Estimates from a network trained on simulations for materials that may not exist (not calculations)

Mn₂Pd₃Ga (Cmmm, No. 65) by ML-DFT (r2SCAN) => reflectance (650 nm) 57 %
Fe6RuAl8 (P4/mmm) by ML-DFT (r2SCAN) => reflectance (650 nm) 53 %